Machine-learning estimates, not calculations

I4/mcm TlInSe2(110) on R-3m NaErS2(10-14) | ML-r²SCAN+rVV10 | work of separation: 0.5 J m-2
Hf5Te4 (100)/SiC2N4 (110) | ML-r²SCAN+rVV10 (remark: this method failed a lab check: work of separation) | work of separation: 0.8 J m-2
cubic LaAlO3 (110)/hexagonal GaN (11-20) | ML-r²SCAN+rVV10 | work of separation: 0.9 J m-2
Pt (110)/SrAg5 (0001) | ML-r²SCAN+rVV10 | work of separation: 3.4 J m-2